Rough figures, taken from calculations and perturbed at random.

We consider the Sn_Ge–B_Ge center in zinc blende Si0.5Ge0.5 (F-43m, cubic, ordered alloy structure) (remark: B_Ge–Sn_Ge(-1) can rearrange into a lower defect), for which the approximate DFT (r2SCAN) lowest energy found relative to the nearest pair (charge -1, 5.55 Å apart) is about -0.06 eV.
The approximate DFT (r2SCAN) number for the lowest energy found relative to the nearest pair (charge 0, 4.03 Å apart) of the Si_In–N_O center in c-In2O3 is about -0.01 eV.
Applied to N on O's site next to N on O's site in rutile GeO2 (P42/mnm), approximate DFT (r2SCAN) gives the lowest energy found relative to the nearest pair (charge -2, 4.41 Å apart) as about -0.1 eV.
For Ge on Y's site next to Hf on Y's site in cubic Y2O3 (Ia-3), we find the approximate DFT (r2SCAN) lowest energy found relative to the nearest pair (charge +2, 5.35 Å apart) to be about 0.12 eV.
Turning to the Te_P–S_P center in cubic GaP, the approximate DFT (r2SCAN) lowest energy found relative to the nearest pair (charge +2, 5.45 Å apart) amounts to about 0.10 eV.
At the approximate DFT (r2SCAN) level, the lowest energy found relative to the nearest pair (charge 0, 3.23 Å apart) for the O_N–Al_Si center in sinoite (Si2N2O) is 1.1 eV.
In the case of the Zn_Ga–Si_Ga center in CuAu-I ordered In0.5Ga0.5As (P-4m2, tetragonal, ordered alloy structure), the lowest energy found relative to the nearest pair (charge 0, 5.87 Å apart) from approximate DFT (r2SCAN) is about 0.0 eV.
